Estimates for ideal, clean interfaces

Crystal; Functional; Remark; Interfacial work of separation [J m-2]
ScB2(0001)/AlN(0001)A; ML-estimated r²SCAN+rVV10; this method failed a lab check: work of separation; 4.29
PdCu3(100)/La2Sn2O7(100); ML-estimated r²SCAN+rVV10; this method failed a lab check: work of separation; 1.54
Ti2C(100)/BaHCl(001); ML-estimated r²SCAN+rVV10; this method failed a lab check: work of separation; 0.62
P63/mmc Ru2B3(10-10) on I-42d CuInSe2(101); ML-estimated r²SCAN+rVV10; this method failed a lab check: work of separation; 1.66
I4/m Nb4N5(001) on Fm-3m ZrN(100); ML-estimated r²SCAN+rVV10; -; 2.81
Ta(110)/La2O2S(01-11); ML-estimated r²SCAN+rVV10; this method failed a lab check: work of separation; 1.69
SrZnF4(001)/La2Sn2O7(100); ML-estimated r²SCAN+rVV10; -; 0.92
Fm-3m Cs2ZrCl6(100) on R-3c Cr2O3(01-12); ML-estimated r²SCAN+rVV10; -; 0.3